crystal & symmetry & case & functional & remark & result \\
\hline
monoclinic Mg$_2$Zn$_2$In$_2$Ga$_3$P$_3$S$_7$(100) surface & No. 4 & - & ML-DFT-r2SCAN & - & surface energy 0.60 J/m² \\
CaZn3(CO3)4 & R32 & - & ML-DFT-HSE06 & - & estimated band gap 6.09 eV \\
TaIr on CdTe(001) & - & - & ML-r2SCAN with HSE06 band edges & this method failed a lab check & electron barrier 0.51 eV \\
monoclinic Pb$_2$In$_2$S$_5$ & No. 12 & - & ML-DFT-HSE06 & - & estimated band gap 1.46 eV \\
Al$_{0.625}$In$_{0.375}$P–GaP$_{0.1875}$As$_{0.8125}$ heterointerface on GaSb(110) & - & - & ML-HSE06 + SOC & this method failed a lab check & electron barrier from the first layer into the second -0.54 eV \\
monoclinic silver pyrotungstate(22$\bar{1}$) surface & No. 15 & - & ML-DFT-r2SCAN & - & ionization potential 6.67 eV \\
tetragonal silver aluminium diselenide & No. 122 & Se self-interstitial, growth conditions most conducive to defect formation & ML-r2SCAN+rVV10 with HSE06 band edges & further charges may be stable & formation energy with Fermi level in mid gap 1.63 eV \\
orthorhombic RbHg$_2$F & No. 63 & - & ML-DFT-HSE06 & - & estimated band gap 0.00 eV \\